BeZnSi2P4 in I-42m, No. 121
functional: ML-r2SCAN
remark: without LO-TO splitting
highest-frequency Γ mode without LO–TO splitting: 577 1/cm

ordered CoSn0.5Ge0.5 in P-6m2, No. 187
functional: ML-r2SCAN
remark: without LO-TO splitting
highest-frequency Γ mode without LO–TO splitting: 274 1/cm

Cd13In2Si3S22 in Fd-3m, No. 227
functional: ML-r2SCAN
remark: without LO-TO splitting
highest-frequency Γ mode without LO–TO splitting: 488 1/cm

Sr3NiHg4O8 in Pnn2, No. 34
functional: ML-r2SCAN
remark: without LO-TO splitting
highest-frequency Γ mode without LO–TO splitting: 649 1/cm

SrAg(SeO3)2 in C2/c, No. 15
functional: ML-r2SCAN
remark: without LO-TO splitting
highest-frequency Γ mode without LO–TO splitting: 837 1/cm

Sr5GeP2 in P2_1/c, No. 14
functional: ML-r2SCAN
remark: without LO-TO splitting
highest-frequency Γ mode without LO–TO splitting: 250 1/cm

SrSi4O9 in P41
functional: ML-r2SCAN
remark: without LO-TO splitting
highest-frequency Γ mode without LO–TO splitting: 1185 1/cm

Cs3MgNpAgS6 in Cmm2, No. 35
functional: ML-r²SCAN+rVV10
remark: without LO-TO splitting
highest-frequency Γ mode without LO–TO splitting: 384 1/cm

BaZn3TiN4 in Cm
functional: ML-r²SCANh
remark: without LO-TO splitting
highest-frequency Γ mode without LO–TO splitting: 766 1/cm

V3MoSe8 in P42mc
functional: ML-r²SCAN+rVV10
remark: without LO-TO splitting
highest-frequency Γ mode without LO–TO splitting: 371 1/cm

Fr2KTl2ZnF14 in P-1, No. 2
functional: ML-PBEsol+U
remark: without LO-TO splitting
highest-frequency Γ mode without LO–TO splitting: 539 1/cm

ZrZn3MoO10 in Cm, No. 8
functional: ML-r2SCAN
remark: without LO-TO splitting
highest-frequency Γ mode without LO–TO splitting: 1044 1/cm

BaYCuTe2Se in Cmcm, No. 63
functional: ML-r²SCAN+rVV10
remark: without LO-TO splitting
highest-frequency Γ mode without LO–TO splitting: 190 1/cm

CaLa2CrO6 in P-1, No. 2
functional: ML-r²SCAN+U
remark: without LO-TO splitting
highest-frequency Γ mode without LO–TO splitting: 692 1/cm

BaO in P6_3mc, No. 186
functional: ML-HSEsol
remark: without LO-TO splitting
highest-frequency Γ mode without LO–TO splitting: 311 1/cm

NiIn2S4 in I-42m, No. 121
functional: ML-r²SCAN+rVV10
remark: without LO-TO splitting
highest-frequency Γ mode without LO–TO splitting: 349 1/cm

Na3SbSe4 in P1, No. 1
functional: ML-r2SCAN
remark: without LO-TO splitting
highest-frequency Γ mode without LO–TO splitting: 269 1/cm

Cu6In5 in C2/c, No. 15
functional: ML-r2SCAN
remark: without LO-TO splitting
highest-frequency Γ mode without LO–TO splitting: 216 1/cm

LaDyIn2O6 in Pmn21
functional: ML-r²SCAN+rVV10
remark: without LO-TO splitting
highest-frequency Γ mode without LO–TO splitting: 635 1/cm

Na11BiS3O4 in P21/c
functional: ML-r2SCAN
remark: without LO-TO splitting
highest-frequency Γ mode without LO–TO splitting: 499 1/cm

CdFeV4O12 in C2, No. 5
functional: ML-r²SCAN+U
remark: without LO-TO splitting
highest-frequency Γ mode without LO–TO splitting: 972 1/cm

PbZr2TiO8 in I-42m, No. 121
functional: ML-r2SCAN
remark: without LO-TO splitting
highest-frequency Γ mode without LO–TO splitting: 721 1/cm

Zn3(PO4)2 in R-3m, No. 166
functional: ML-r2SCAN
remark: without LO-TO splitting
highest-frequency Γ mode without LO–TO splitting: 1095 1/cm

AlFeV(As2O7)2 in P1, No. 1
functional: ML-r²SCAN+U
remark: without LO-TO splitting
highest-frequency Γ mode without LO–TO splitting: 983 1/cm

KSe3 in C2, No. 5
functional: ML-r²SCAN+rVV10
remark: without LO-TO splitting
highest-frequency Γ mode without LO–TO splitting: 250 1/cm

Ag6MnO4 in P6_3mc, No. 186
functional: ML-r²SCAN+U
remark: without LO-TO splitting
highest-frequency Γ mode without LO–TO splitting: 546 1/cm

Cu2S in R-3m, No. 166
functional: ML-r²SCAN+rVV10
remark: without LO-TO splitting
highest-frequency Γ mode without LO–TO splitting: 372 1/cm

GeY2S4 in Fd-3m, No. 227
functional: ML-PBEsol+U
remark: without LO-TO splitting
highest-frequency Γ mode without LO–TO splitting: 308 1/cm

SrLi2SiTe4 in I222, No. 23
functional: ML-r²SCAN+rVV10
remark: without LO-TO splitting
highest-frequency Γ mode without LO–TO splitting: 383 1/cm

Mg2Zr2O7 in Cm, No. 8
functional: ML-r2SCAN
remark: without LO-TO splitting
highest-frequency Γ mode without LO–TO splitting: 951 1/cm

Tl2MnNb6Cl18 in R-3, No. 148
functional: ML-r²SCAN+U
remark: without LO-TO splitting
highest-frequency Γ mode without LO–TO splitting: 369 1/cm

Mg3H2O2 in R-3m, No. 166
functional: ML-PBEsol+U
remark: without LO-TO splitting
highest-frequency Γ mode without LO–TO splitting: 1381 1/cm